Output of a DFT surrogate for possibly hypothetical materials (not simulated directly):

InGaS₃ (Cmc2₁), Mg-for-In substitution by ML-r2SCAN+rVV10 with HSE06 band edges (remark: further charges may be stable) => transition level above valence band (0/-1) 0.53 eV
Yb₁₂Ga₂₄Re₃Si₈Ir₉ (Immm) by ML-r²SCAN => energy of formation -0.68 eV per atom
(110)-oriented MnZnMo surface (F4̄3m) by ML-r²SCAN => surface energy 1.93 J/m²
Sr3Ca9C6S2O36 (Imm2) by ML-r²SCAN => bulk modulus 81 GPa
(102)-oriented Sc₄AgZn₃ surface (P4/mmm) by ML-r²SCAN => work function 3.67 eV
Tl₂CuTaTe₂S₂ (Cmm2) by ML-HSE (remark: without LO-TO splitting) => top optical phonon 432 cm⁻¹
ordered Na₂Al₀.₂₅Ga₁.₇₅SiP₄ (Cm) by ML-r2SCAN+rVV10 => bulk modulus 57 GPa
AlSb₀.₁₂₅As₀.₈₇₅/Ga₀.₅In₀.₅As heterostructure, strained to GaAs (001) by ML-HSE06 + spin-orbit coupling (remark: this method failed a lab check) => electron barrier from the first layer into the second -0.41 eV
Sr₃Al₃Ge₂SbO₁₄ (P321), Mg in an interstitial position, in the growth that favours it most by ML-r2SCAN with HSE06 band edges (remark: further charges may be stable) => formation energy with Fermi level in mid gap 1.92 eV
R3̄m Cs₂O (101̄4)/P4₂/mnm SnO₂ (101) interface by ML-r2SCAN+rVV10 with HSE06 band edges => valence offset (film less substrate) 2.52 eV
glassy Ga–In–As–Te (37 at.% Ga, 14 at.% In, 31 at.% As and 18 at.% Te) by ML-r2SCAN+rVV10 (remark: a learned potential made the glass) => formation energy -0.20 eV/atom
Fm-3m GeTe(110) on Fm-3m NaI(110) by ML-r2SCAN+rVV10 with HSE06 band edges => valence offset (film less substrate) 2.17 eV